Surrogate-model predictions

{"compound": "tetragonal FeNi(001)/orthorhombic Nb₂C(100) interface", "method": "estimated r²SCAN+rVV10", "ideal work of separation (W_sep) [J/m2]": 3.59}
{"compound": "Pm-3m SrMg(100) on I4/m Hf5Te4(110)", "method": "estimated r²SCAN+rVV10", "ideal work of separation (W_sep) [J/m2]": 0.99}
{"compound": "orthorhombic Ti₆Ge₅(110)/tetragonal CuBSe₂(103) interface", "method": "estimated r²SCAN+rVV10", "remark": "this method failed a lab check: work of separation", "ideal work of separation (W_sep) [J/m2]": 2.07}
{"compound": "cubic LaNi₂(100)/orthorhombic PtGe(001) interface", "method": "estimated r²SCAN+rVV10", "ideal work of separation (W_sep) [J/m2]": 2.97}
{"compound": "cubic Pd(111)/cubic LaRh₂(111) interface", "method": "estimated r²SCAN+rVV10", "ideal work of separation (W_sep) [J/m2]": 3.5}
{"compound": "Fm-3m VN(100) on P6/mmm YGa2(0001)", "method": "estimated r²SCAN+rVV10", "ideal work of separation (W_sep) [J/m2]": 2.14}
{"compound": "tetragonal NbRu(111)/tetragonal BaNb₇O₉(001) interface", "method": "estimated r²SCAN+rVV10", "ideal work of separation (W_sep) [J/m2]": 2.42}
{"compound": "tetragonal MnPt(001)/cubic Pd(110) interface", "method": "estimated r²SCAN+rVV10", "ideal work of separation (W_sep) [J/m2]": 4.34}
{"compound": "orthorhombic Ti₂Se(010)/cubic Na₂S(111) interface", "method": "estimated r²SCAN+rVV10", "remark": "this method failed a lab check: work of separation", "ideal work of separation (W_sep) [J/m2]": 0.77}
{"compound": "tetragonal MgH₂(110)/cubic SnF₃(100) interface", "method": "estimated r²SCAN+rVV10", "ideal work of separation (W_sep) [J/m2]": 0.84}
{"compound": "cubic MgAu(110)/orthorhombic Zr₃AlN(010) interface", "method": "estimated r²SCAN+rVV10", "ideal work of separation (W_sep) [J/m2]": 3}
{"compound": "Nb₂C(0001)/Cu(001) interface", "method": "estimated r²SCAN+rVV10", "remark": "this method has passed no lab check, and failed one on pairs that react", "separation work [J/m2]": 4.18}
{"compound": "P63/mmc PtSb(10-10) on Pnma LaLuO3(100)", "method": "estimated r²SCAN+rVV10", "remark": "this method failed a lab check: work of separation", "ideal work of separation (W_sep) [J/m2]": 0.75}
{"compound": "cubic Mg₂Sn(110)/cubic SrTiO₃(110) interface", "method": "estimated r²SCAN+rVV10", "ideal work of separation (W_sep) [J/m2]": 1.5}
{"compound": "orthorhombic YF₃(101)/rhombohedral InSe(0001) interface", "method": "estimated r²SCAN+rVV10", "ideal work of separation (W_sep) [J/m2]": 0.29}
{"compound": "cubic LaRu₂(100)/hexagonal Zr₅Si₃(10-10) interface", "method": "estimated r²SCAN+rVV10", "ideal work of separation (W_sep) [J/m2]": 3.63}
{"compound": "tetragonal Ti₄O₅(100)/orthorhombic CaCl₂(100) interface", "method": "estimated r²SCAN+rVV10", "remark": "this method failed a lab check: work of separation", "ideal work of separation (W_sep) [J/m2]": 1.07}
{"compound": "cubic Nb₃Pt(100)/rhombohedral Sb(0001) interface", "method": "estimated r²SCAN+rVV10", "ideal work of separation (W_sep) [J/m2]": 2.49}
{"compound": "hexagonal Hf(0001)/tetragonal CoPt(001) interface", "method": "estimated r²SCAN+rVV10", "ideal work of separation (W_sep) [J/m2]": 5.79}
{"compound": "Pnma Co2Si(100) on Cmcm TiSi2(010)", "method": "estimated r²SCAN+rVV10", "ideal work of separation (W_sep) [J/m2]": 5.6}
{"compound": "P4/mmm NbIr(110) on P63/mmc MoS2(0001)", "method": "estimated r²SCAN+rVV10", "remark": "this method failed a lab check: work of separation", "ideal work of separation (W_sep) [J/m2]": 1.83}
{"compound": "cubic ZrIr₃(100)/cubic ZrRu(111) interface", "method": "estimated r²SCAN+rVV10", "ideal work of separation (W_sep) [J/m2]": 5.15}
{"compound": "cubic Ba₃SnO(100)/hexagonal Zr₅Ge₃(10-10) interface", "method": "estimated r²SCAN+rVV10", "ideal work of separation (W_sep) [J/m2]": 1.82}
{"compound": "I41/a BaWO4(001) on R-3 CaSnO3(10-14)", "method": "estimated r²SCAN+rVV10", "ideal work of separation (W_sep) [J/m2]": 1.1}